Zn7Fe6Sn2Pd24 (P42/mmc) by ML-DFT (r2SCAN) -> imaginary dielectric function ε2 (interband only) at 1 eV 46.0
LaSc₅Sb₆ (C2/m) by ML-r2SCAN+rVV10 -> imaginary dielectric function ε2 (interband only) at 1 eV 12.5
Sr4Tb5 (I4/mmm) by ML-DFT (r2SCAN) -> imaginary dielectric function ε2 (interband only) at 1 eV 30.5
ZrPd₁₄In (P4/mmm) by ML-DFT (r2SCAN) -> imaginary dielectric function ε2 (interband only) at 1 eV 47.4
BaScRh (P4/nmm) by ML-DFT (r2SCAN) -> imaginary dielectric function ε2 (interband only) at 1 eV 28.2
MgZr₅Sb₄ (P4/mmm) by ML-DFT (r2SCAN) -> imaginary dielectric function ε2 (interband only) at 1 eV 25.0
PtIr2Sn2 (P-3m1) by ML-DFT (r2SCAN) -> imaginary dielectric function ε2 (interband only) at 1 eV 24.6
La4Zn3Ga (R-3m) by ML-DFT (r2SCAN) -> imaginary dielectric function ε2 (interband only) at 1 eV 30.7